ordered In₀.₂₅Al₀.₇₅Sb(1 0 1) surface (C222) by ML-r2SCAN meta-GGA -> valence band maximum below the vacuum level 5.04 eV
Sn (C2/m), isolated Ta solute atom by ML-r2SCAN+rVV10 -> enthalpy of solution from the pure element 2.36 eV
amorphous Ga0.8Sc0.2O1.29N0.14 on GaN by ML-r2SCAN with hybrid band edges (remark: a learned potential made the glass; this method failed a lab check) -> conduction band offset of Ga₀.₈Sc₀.₂O₁.₂₉N₀.₁₄ with respect to GaN 0.60 eV
B₂Pb₃Zr₄ (P6̄m2) by ML-r2SCAN meta-GGA -> bulk modulus 104 GPa
Ba0.5Sr0.5Ti0.5Ge0.5O3/K0.5Na0.5NbO3 on K0.5Ag0.5Ta0.25Nb0.75O3(001) by an ML model of a dielectric-dependent hybrid + SOC (remark: this method failed a lab check) -> valence band offset of Ba₀.₅Sr₀.₅Ti₀.₅Ge₀.₅O₃ with respect to K₀.₅Na₀.₅NbO₃ 0.12 eV
interface between Sb₃Mn and a-SiO₂ by ML-r2SCAN meta-GGA (remark: a learned potential made the glass; this method failed a lab check) -> effective work function 4.38 eV
tetragonal KInTe₂(100) on top of trigonal SiO₂(101̄1), lattice match 2 by ML-r2SCAN+rVV10 with HSE06 band edges -> valence band offset of KInTe₂ with respect to SiO₂ 3.86 eV
orthorhombic V₂B₃(010)/fcc Cu(110), lattice match 3 by ML-r2SCAN+rVV10 (remark: this method failed a lab check) -> W_sep 3.84 J m-2
Ni2BeSi (P21/m), (012) surface by ML-r2SCAN meta-GGA -> work function φ 4.92 eV
AgCa₂Ir₃Pt₄ (P4̄m2) by ML-r2SCAN meta-GGA -> predicted E_gap 0.00 eV
S₃₂Sr₁₅W₆Zn₃ (R3) by ML-r2SCAN and r2SCAN+rVV10 -> high-frequency dielectric constant 5.78
GeMn₅ (Cmmm) by ML-r2SCAN meta-GGA -> bare plasma frequency ωpl 3.60 eV
ScZrNi4In2 (P-6m2) by ML-r2SCAN meta-GGA -> bulk modulus 133 GPa
KMoO3 (Pm-3m), (210) surface by ML-r2SCAN meta-GGA -> work function φ 3.11 eV
InO(TeO3) (P21/c) by ML-r2SCAN+U -> me* 0.91 mₑ
interface between Ta₃Y and a-HfSiO₄ by ML-r2SCAN meta-GGA (remark: a learned potential made the glass; this method failed a lab check) -> effective work function 3.75 eV
amorphous Si70P14Al9Y7 oxide by ML-r2SCAN meta-GGA (remark: a learned potential made the glass) -> zero-frequency dielectric constant 4.67
Co2GeO4 (I-42d), at 300 K by ML-r2SCAN meta-GGA -> lattice contribution to thermal conductivity in the isotopically pure limit 13.9 W/m-K
Zr₄O₆(OH)₄·H₂O (C2/c) by ML-HSE06 hybrid DFT -> predicted E_gap 5.61 eV
Pd₅Si₂Tb₂Tl₉Y₆(0 1 0) surface (P2/m) by ML-r2SCAN meta-GGA -> work function φ 3.80 eV
CaGaPt(0 0 1) surface (Pnma) by ML-DFT-LDA -> E_surf 1.26 J m-2
Au₂BaS₄Sn (C222₁), Li substitutional on Sn by ML-HSE06 hybrid DFT (remark: further charges may be stable) -> (0/-) thermodynamic transition level above the valence band edge 0.10 eV
Ag₂In₂STe₃ (P2₁2₁2) by ML-HSE06+D3 -> predicted E_gap 1.08 eV
SiB₃.₇C₀.₃ glass (2.234 g/cc) by ML-r2SCAN meta-GGA (remark: a learned potential made the glass) -> zero-frequency dielectric constant 18.5
Fe5Pd7 (C2/m) by ML-r2SCAN meta-GGA -> predicted E_gap 0.00 eV
ordered MgTe₀.₂S₀.₈ (R3m) by ML-r2SCAN meta-GGA -> mean κ_lat at 300 K with no phonon–isotope scattering (r2SCAN phonon BTE) 12.5 W/m-K
(SiO₂)₀.₉₁(TiO₂)₀.₀₆(MgO)₀.₀₃ glass by ML-r2SCAN meta-GGA (remark: a learned potential made the glass) -> ΔE_form -2.93 eV per atom
Al₀.₈₇₅Ga₀.₁₂₅As₀.₆₂₅P₀.₃₇₅–GaAs₀.₁₂₅P₀.₈₇₅ heterointerface grown on GaAs(001) by ML-HSE06 + SOC (remark: this method failed a lab check) -> conduction band offset of GaAs₀.₁₂₅P₀.₈₇₅ with respect to Al₀.₈₇₅Ga₀.₁₂₅As₀.₆₂₅P₀.₃₇₅ 0.08 eV
interface between largely disordered W₃Ba and a-HfO₂, with 7 interfacial O atoms per nm² by ML-r2SCAN meta-GGA (remark: a learned potential made the glass; this method failed a lab check) -> effective work function 3.32 eV
FMgSbSr (P4/nmm), Se substitutional on Sb by ML-DD-RSH-CAM (remark: further charges may be stable) -> (+/0) thermodynamic transition level above the valence band edge 1.95 eV
monolayer GeSe on Pt3Sn(111) by ML-r2SCAN+rVV10 with HSE06 band edges (remark: this method failed a lab check) -> n-SBH 1.09 eV
Al2VTcRh (Amm2), (102) surface by ML-GGA-PBEsol -> work function φ 4.56 eV